At the ML-HSE06 hybrid DFT level, In3Ga21Ag8Te40 [Pccm] (remark: without LO-TO splitting) shows a maximum zone-center phonon frequency (no LO-TO splitting) of 252 1/cm.
According to ML-r2SCAN+rVV10, melt-quenched amorphous Zn–Sn–Ga–O (24.7 at.% Zn, 11.5 at.% Sn, 6.4 at.% Ga and 57.4 at.% O) (remark: a learned potential made the glass) has an energy of formation ΔE_f of -1.70 eV atom⁻¹.
According to ML-PBEsol+U, AuF₈Zr₃ [P1] has a high-frequency dielectric constant of 4.97.
According to ML-r2SCAN meta-GGA, Al₂Y₃Zn₃ [Cmcm] has a ħω_p of 2.70 eV.
At the ML-r2SCAN with HSE06's shift level, melt-quenched amorphous Si–Ca–O–N (30.8 at.% Si, 7.7 at.% Ca, 46.2 at.% O and 15.4 at.% N) (remark: a learned potential made the glass; this method failed a lab check) shows a predicted optical band gap (Tauc) of 5.63 eV.
According to ML-r2SCAN+rVV10 with HSE06 band edges, a SiC(110) (F4̄3m)/MgGeP₂(110) stack has a valence-band edge of SiC above that of MgGeP₂ of -0.58 eV.
According to ML-r2SCAN on a learned potential's paths, Ag diffusing interstitially in AgGaS₄Zn₂ [I4̄2m] (ion charge: 1, path: the easiest) has an activation barrier for hopping of 0.17 eV.
At the ML-r2SCAN meta-GGA level, GaRu₂ [I4/mmm] shows a predicted energy band gap of 0.00 eV.
According to ML-r2SCAN+rVV10, C₁₂H₉Cl₄NO [P1̄] (temperature: 300) has an isotopically pure average lattice thermal conductivity at 300 K (r2SCAN, BTE) of 1.37 W/m·K.
At the ML-r2SCAN+rVV10 level, monolayer Sb2Te3 on HfTe2 shows a work per unit area to rigidly separate the interface of 0.25 J/m2.
At the ML-r2SCAN+rVV10 level, the TiGe₂(111)/BaAl₂O₄(101̄0) interface, coincidence cell 2 (remark: this method failed a lab check) shows a work of separation of 1.13 J/m2.
According to ML-r2SCAN meta-GGA, Co₂GdGeN [Cmcm] has a shear modulus μ of 83 GPa.
At the ML-r2SCAN+rVV10 level, melt-quenched amorphous Al–B–O–N (29 at.% Al, 14.3 at.% B, 40.3 at.% O and 16.4 at.% N) (remark: a learned potential made the glass) shows a Young's modulus E of 150 GPa.
At the ML-r2SCAN+rVV10 level, amorphous Al37Sb8S47Se8 (remark: a learned potential made the glass) shows a Young's modulus E of 46.9 GPa.
At the ML-r2SCAN+rVV10 level, C₈H₈CeNO₉ [P1̄] shows a valence-band hole effective mass of 31.3 mₑ.
At the ML-r2SCAN meta-GGA level, a PTi(100) slab [Fm3̄m] shows an E_ads(O) from r2SCAN of -0.40 eV.